# Learned estimates of DFT results for materials that may not exist

[ML-r2SCAN] Cu₄P₃Se₄ in P1̄: high-frequency dielectric constant ε_∞ (r2SCAN) = 9.7
[ML-HSE06] Br₂O₂PrTb in C2/c: ion-clamped dielectric constant = 3.99
[ML-r2SCAN] Gd₄O₉Sr₃ in R32: ion-clamped dielectric constant = 3.86
[ML-r2SCAN and r2SCAN+rVV10] AgHoS₂ in P4₁2₁2: ion-clamped dielectric constant = 6.70
[ML-r2SCAN] Dy₂O₈Se₃Zr in P2₁/c: ion-clamped dielectric constant = 4.36
[ML-r2SCAN] δ-vanadyl phosphate: ion-clamped dielectric constant = 4.00
[ML-r2SCAN] SiSnH6N2F7 in C2: high-frequency dielectric constant ε_∞ (r2SCAN) = 2.15
[ML-r2SCAN and r2SCAN+rVV10] europia (Eu₂O₃) in Cmcm: ion-clamped dielectric constant = 5.02
[ML-r2SCAN] As₅GeK₁₁ in Cm: ion-clamped dielectric constant = 6.00
[ML-HSE06] KMo₅O₁₃ in P2₁: ion-clamped dielectric constant = 6.99
[ML-HSE06] cubic silver niobate: ion-clamped dielectric constant = 6.08
[ML-HSE06] F₈RaRh₂ in C2: ion-clamped dielectric constant = 2.98